Formula; Space group; System; Functional; Remark; Result
largely disordered LaW on top of a-HfO2, with 7 interfacial O atoms per nm²; -; -; ML-r²SCAN; "a learned potential made the glass; this method failed a lab check"; EWF 3.26 eV
hexagonal ZnO (11-20) with a cubic Laves phase PrPt2 (111) overlayer; -; -; ML-r²SCAN+rVV10; this method failed a lab check; separation work 2.53 J m-2
chromium; Im-3m; gallium dissolved at low concentration; ML-r²SCAN; -; solution energy E_sol (elemental solute reference) -0.15 eV
InAs/In0.9375Ga0.0625As0.25P0.75 on InAs(001); -; -; ML-HSE06 + SOC; this method failed a lab check; VBM of the first layer relative to the second layer 0.14 eV
tetragonal Cu2HgGeS4 (110) with a tetragonal SrCu2O2 (100) overlayer; -; -; ML-r²SCAN+rVV10; this method failed a lab check; separation work 1.02 J m-2
Sr2HgPd3F18; C2; -; ML-r²SCAN; -; B0 37.5 GPa
Y6AsP2Se3; C2/m; -; ML-GGA-PBEsol; -; B0 86 GPa
MgGa2TiO6; P-1; -; ML-r²SCAN; -; ε_inf 4.00
monoclinic TaON (111) on fergusonite GdNbO4 (22-1); -; -; ML-r²SCAN+rVV10 with HSE06 band edges; 4f levels left out; VBM of the film relative to the substrate 1.37 eV
Si2ON2; Cmc21; Cl on O's site; ML-HSE; further charges may be stable; (+/0) charge transition level above the VBM 4.25 eV
SrMg2As2; P-3m1; lithium replacing magnesium (Li_Mg), at the chemical potential limit most favorable to the defect; ML-r²SCAN+rVV10 with HSE06 band edges; further charges may be stable; defect formation energy at mid-gap -0.04 eV
α-B6O (01-12) on perovskite YScO3 (110); -; -; ML-r²SCAN+rVV10 with HSE06 band edges; -; VBM of the film relative to the substrate 2.38 eV